Approximate values: calculated results with some random noise added.

We report the approximate HSE06 hybrid DFT E$_{b}$ (> 0 is attractive) for neutral defects for Sb on Si's site next to Zn on Si's site in diamond cubic Si (Fd-3m) as 2.10 eV.
The predicted E$_{b}$ (> 0 is attractive) for neutral defects for Ge on Al's site next to interstitial N in wurtzite AlN (P63mc), using approximate HSE06 hybrid DFT, is about 3.76 eV.
System: H$_\text{i}$-Mg$_\text{Si}$ in alpha-quartz O$_{2}$Si (remark: the host may rearrange around Mg_Si(0)); functional: approximate HSE06 hybrid DFT; E$_{b}$ (> 0 is attractive) for neutral defects: about 5.82 eV.
In the approximate r2SCAN meta-GGA description of diffusion of tantalum-site tungsten via tantalum vacancies in rock-salt CTa, the highest transition-state energy among solute hops is 5.18 eV.
Approximate r2SCAN meta-GGA predicts the energy with respect to the principal interfacial site when replacing As in the eighth atomic plane of GaAs for P in place of As at the interface of Al0.25Ga0.75As on GaAs(001) (1.56×10¹⁴ per cm²) to be 0.01 eV.
Checked the approximate HSE06 hybrid DFT (2+/+) double donor level above the valence band for Mn on Ga's site next to Sn on Ga's site in wurtzite GaN (P63mc) and got about 0.6 eV.
For the CBO (CaWO$_{4}$ − AlGa$_{3}$N$_{4}$) of CaWO$_{4}$(001) [I4$_{1}$/a]/AlGa$_{3}$N$_{4}$(010) [Cm] [wurtzite (11-20)], approximate r²SCAN+rVV10 with HSE06 band edges yields about 0.15 eV.
Turning to V$_\text{In}$-Cd$_\text{In}$ in zinc-blende InP (F-43m) (remark: Cd_In–v_In can rearrange into a lower defect), the approximate HSE06 hybrid DFT metastable (−/2−) double acceptor level above the valence band amounts to 0.82 eV.
Here the CBO (CdSe − Ge$_{2}$Sb$_{2}$Te$_{5}$) for CdSe(10-10) [P6$_{3}$mc]/Ge$_{2}$Sb$_{2}$Te$_{5}$(0001) [P-3m1] is given by approximate r²SCAN+rVV10 with HSE06 band edges as 0.11 eV.
Estimated lowest energy found relative to the nearest-neighbour configuration for defects 3.26 Å apart in charge state 0 for La$_\text{Hf}$-F$_\text{O}$ in polar orthorhombic HfO$_{2}$ (Pca2$_{1}$) (approximate r2SCAN meta-GGA): 0.32 eV.
